Machine-learning estimates, not calculations

When scandium at the gallium position complexed with fluorine in an interstitial position (Sc(Ga)–F(i)) in indium gallium zinc oxide (InGaZnO4) [P2/m] (alloy in an ordered configuration) is calculated with ML-HSE06 (remark: shallow levels aren't counted), the transition level above valence band (+2/+1) is 0.02 eV.
When Si migration by the interstitial mechanism in ZnS [F-43m] (zinc-blende, charge 0) is calculated with ML-r2SCAN, the migration barrier is 0.8 eV.